Estimates for ideal, clean interfaces

{"formula": "SiO₂ (001) (α-cristobalite type) with a La (001) overlayer", "xc": "ML-r2SCAN+rVV10", "remark": "this method failed a lab check: a work of adhesion's change between two substrates", "work of separation [J/m^2]": 2.93}
{"formula": "TaB (001) on a Sc₃InN (110) substrate", "xc": "ML-r2SCAN+rVV10", "work of separation [J/m^2]": 3.04}
{"formula": "LiPd (0001) on a NdB₆ (111) substrate", "xc": "ML-r2SCAN+rVV10", "work of separation [J/m^2]": 2.37}
{"formula": "P4/mbm V3B2(100) on P-3m1 Ti2O(01-11)", "xc": "ML-r2SCAN+rVV10", "work of separation [J/m^2]": 4.6}
{"formula": "PrH₂ (111) on a CeO₂ (111) substrate", "xc": "ML-r2SCAN+rVV10", "remark": "this method failed a lab check: work of separation", "work of separation [J/m^2]": 2.44}
{"formula": "PdGa (100) on a TiH₂ (112) substrate", "xc": "ML-r2SCAN+rVV10", "work of separation [J/m^2]": 2.03}
{"formula": "Li (100) on a FePt (101) substrate", "xc": "ML-r2SCAN+rVV10", "work of separation [J/m^2]": 2.62}
{"formula": "I41/amd Sn(110) on R-3 Y6WO12(11-20)", "xc": "ML-r2SCAN+rVV10", "remark": "this method failed a lab check: work of separation", "work of separation [J/m^2]": 0.82}
{"formula": "MgI₂ (0001) on a Bi₂O₂Te (112) substrate", "xc": "ML-r2SCAN+rVV10", "work of separation [J/m^2]": 0.22}
{"formula": "NbB₂ (0001) on a Pt₂Ge₃ (100) substrate", "xc": "ML-r2SCAN+rVV10", "work of separation [J/m^2]": 3.97}
{"formula": "AuSn (10-11) on a KHgF₃ (100) substrate", "xc": "ML-r2SCAN+rVV10", "remark": "this method failed a lab check: work of separation", "work of separation [J/m^2]": 1.9}
{"formula": "HoMg (100) on a Pd (111) substrate", "xc": "ML-r2SCAN+rVV10", "work of separation [J/m^2]": 4.3}
{"formula": "I4/m Ti4O5(100) on I4/mmm In(001)", "xc": "ML-r2SCAN+rVV10", "work of separation [J/m^2]": 1.48}
{"formula": "Zn₂SnO₄ (010) [spinel (110)] on a BaBiO₃ (10-1) substrate", "xc": "ML-r2SCAN+rVV10", "work of separation [J/m^2]": 1.63}
{"formula": "LaH₂ (111) on a V₂O₅ (001) substrate", "xc": "ML-r2SCAN+rVV10", "remark": "this method failed a lab check: work of separation", "work of separation [J/m^2]": 3.77}
{"formula": "Ca(111) on Pb-ended PbTiO3(100) (tetragonal perovskite structure)", "xc": "ML-r2SCAN+rVV10", "remark": "this method failed a lab check: a work of adhesion's change between two substrates", "work of separation [J/m^2]": 0.97}
{"formula": "Ga (001) on an Y₂BiO₂ (001) substrate", "xc": "ML-r2SCAN+rVV10", "work of separation [J/m^2]": 2.35}
{"formula": "WC (10-10) on a Ti₃B₄ (001) substrate", "xc": "ML-r2SCAN+rVV10", "work of separation [J/m^2]": 4.56}
{"formula": "Ti₃Al (20-21) on a TaB₂ (0001) substrate", "xc": "ML-r2SCAN+rVV10", "work of separation [J/m^2]": 5.73}
{"formula": "tetragonal MoO₂ (101) on a CuAl₂ (211) substrate", "xc": "ML-r2SCAN+rVV10", "work of separation [J/m^2]": 2.21}
{"formula": "MnF₂ (100) on a CdAs₂ (100) substrate", "xc": "ML-r2SCAN+rVV10", "work of separation [J/m^2]": 0.39}
{"formula": "I41md NbAs(101) on P4/nmm PrOI(001)", "xc": "ML-r2SCAN+rVV10", "remark": "this method failed a lab check: work of separation", "work of separation [J/m^2]": 0.29}
{"formula": "Co₂FeAl (111) on a Ti (0001) substrate", "xc": "ML-r2SCAN+rVV10", "work of separation [J/m^2]": 5.33}
{"formula": "hexagonal MoTe₂ (0001) on a Rb₂SnCl₆ (111) substrate", "xc": "ML-r2SCAN+rVV10", "work of separation [J/m^2]": 0.25}